Estimates, from a fitted model

For each compound: ML-estimated incompressibility [GPa]; ML-estimated atomic volume [Å³]; ML-estimated Debye temperature [K]
Cr$_2$HgH$_4$O$_9$ is 35, 11.7, 257
SiNF is 69, 11.8, 644
Zr$_4$BN$_3$ is 230, 12.5, 624
EuTeO$_4$ is 110, 13.6, 349
VCO$_2$ is 140, 10.2, 570
SiSbPd is 100, 19.1, 291
Zn$_{0.97}$Mg$_{0.014}$Fe$_{0.01}$Ca$_{0.006}$Si$_{0.1}$C$_{0.9}$O$_3$ is 130, 9.7, 529
Cs$_3$Au$_7$ is 36, 29, 116
Mo2Ga2Al is 160, 15.1, 422
Mn$_5$Sb$_2$Ta$_3$ (space group I$\bar{4}$3m, cubic) is 140, 15.7, 307
Nb$_{0.01}$Ni$_{0.99}$O is 190, 9.1, 594
Na$_{0.54}$Ca$_{0.13}$Ti$_{0.87}$Mg$_{0.46}$Si$_2$O$_6$ is 120, 11.2, 643
Tb$_{0.1}$Er$_{0.9}$ is 44, 31, 183
cubic perovskite RbCaCl$_3$ is 25, 30, 235
Mn$_2$CdO$_4$ is 170, 11.7, 429
CeO is 130, 16.2, 386
Ni$_4$Ge$_5$ is 140, 13.9, 359
Cr$_3$Bi$_2$ is 64, 19.8, 208
CoGeSe$_3$ is 35, 22, 211
YRu$_4$Si$_{12}$ is 170, 14.6, 574
Al$_6$Se is 69, 19.9, 414
BaCl$_{0.1}$I$_{1.9}$ is 21, 41, 144
Ga0.7P3.3 is 54, 19.3, 398
GdFeGe$_3$ is 90, 17.9, 304